Compound & Space group & System & Functional & Remark & Result \\
\hline
Mg3Ir2In4 & C2/m & - & ML-r²SCAN & - & formation energy from the elements -0.26 eV per atom \\
Rb3V5O14 & P31m & - & ML-r2SCANh & - & εs 15.3 \\
TiO2(101) & I41/amd & from the bulk band edges & ML-HSE06 & - & ionization potential 8.35 eV \\
Cr(110) in contact with Y-terminated YB2(11−21) & - & - & ML-r2SCAN+rVV10 & this method failed a lab check & work of separation (WoS) 2.77 J m⁻² \\
CaPbO3(211) & P-1 & from the bulk band edges & ML-HSE06 & - & ionization potential 7.12 eV \\
Lu4Mg3Hg3O14 & P63/mmc & - & ML-HSE06 & - & estimated band gap 2.00 eV \\
Au(111) on ZrN(110) (rock salt structure) & - & - & ML-r2SCAN+rVV10 & this method failed a lab check & work of separation (WoS) 2.70 J m⁻² \\
PtGe/AlN(10-10) interface & - & - & ML-r2SCAN with HSE06 band edges & this method failed a lab check & electron Schottky barrier 2.93 eV \\
BiInS2 & P63/mcm & neutral missing S atom, at the S-rich extreme & ML-r²SCAN & - & E_form 1.61 eV \\
Cs2KRbCd2Cl8 & P3m1 & - & ML-r2SCAN+rVV10 & - & hole mass 3.8 m_0 \\
amorphous GeO2-SnO2-Ta2O5 (molar ratio 66.7:27.5:5.8) & - & - & ML-r2SCAN with HSE06's shift & a learned potential made the glass; this method failed a lab check & estimated optical gap E_opt from Tauc extrapolation 3.98 eV \\
AuSn on GaAs(110) & - & - & ML-r2SCAN with HSE06 band edges & this method failed a lab check & electron Schottky barrier 0.80 eV \\